Learned estimates of DFT results (not calculations):

ML-r2SCAN+rVV10 run on K2LiNpS4 [P2/m] finished: shear modulus = 20 GPa